Crystal	Space group	Functional	Predicted E_gap [eV]
Ca3Zn3Sn5O15	C2221	ML-HSE06 hybrid DFT	1.2